| Crystal | Space group | Functional | Remark | Result |
|---|---|---|---|---|
| K2La7NdBr26 | P-3c1 | ML-r2SCAN and r2SCAN+rVV10 | - | static permittivity 9.1 |
| Sr0.5Pb0.5Zr0.75Ti0.25O3/NaSbO3 on KTaO3(001) | - | an ML model of a dielectric-dependent hybrid with spin–orbit coupling | this method failed a lab check | electron barrier from the first layer into the second -2.25 eV |
| Fm-3m copper(100) on a Fm-3m magnesium oxide (100) substrate | - | ML-r2SCAN+rVV10 | this method failed a lab check | work of separation 0.84 J/m² |
| SrLaGe3 | No. 63 | ML-r2SCAN | - | predicted band gap 0.00 eV |